Estimated by a model fitted to DFT

| compound | functional | remark | result |
|---|---|---|---|
| Pmmn Cu3Ge(001) on P-3m1 HfSe2(0001) | ML-predicted r2SCAN+rVV10 | this method failed a lab check: work of separation | work of interfacial separation 0.63 J/m^2 |
| Pnma Sr3SiO(100) on Immm CsS(101) | ML-predicted r2SCAN+rVV10 | - | work of interfacial separation 0.75 J/m^2 |
| R-3m Sr2NI(0001) on Cmcm CaSO4(001) | ML-predicted r2SCAN+rVV10 | - | work of interfacial separation 0.19 J/m^2 |
| Pm-3m HoHg(110) on Fm-3m Co(110) | ML-predicted r2SCAN+rVV10 | - | work of interfacial separation 3.05 J/m^2 |
| titanium (0001)/Si-terminated cobalt monosilicide (111) (FeSi structure) interface | ML-predicted r2SCAN+rVV10 | this method has passed no lab check, and failed one on pairs that react | work of separation (WoS) 4.83 J/m^2 |
| cubic SrPd₂ (111) grown on hexagonal YCu₅ (0001) | ML-predicted r2SCAN+rVV10 | - | work of interfacial separation 2.26 J/m^2 |
| C15 YNi₂ (100) grown on hexagonal vanadium aluminum carbide (0001) | ML-predicted r2SCAN+rVV10 | - | work of interfacial separation 4.12 J/m^2 |
| titanium nitride (001)/B-terminated scandium diboride (112̄1) (aluminium diboride structure) interface | ML-predicted r2SCAN+rVV10 | this method has passed no lab check, and failed one on pairs that react | work of separation (WoS) 2.02 J/m^2 |
| α-Pt₂Si (112) grown on cubic lanthanum oxide (110) | ML-predicted r2SCAN+rVV10 | this method failed a lab check: work of separation | work of interfacial separation 1.51 J/m^2 |
| cubic ZrRh₃ (100) grown on orthorhombic bismuth sulfide (100) | ML-predicted r2SCAN+rVV10 | this method failed a lab check: work of separation | work of interfacial separation 2.48 J/m^2 |
| cubic lanthanum hexaboride (111) grown on cubic vanadium nitride (100) | ML-predicted r2SCAN+rVV10 | - | work of interfacial separation 1.31 J/m^2 |
| cubic Ca₃BiN (110) grown on sulvanite-type copper tantalum telluride (110) | ML-predicted r2SCAN+rVV10 | - | work of interfacial separation 0.91 J/m^2 |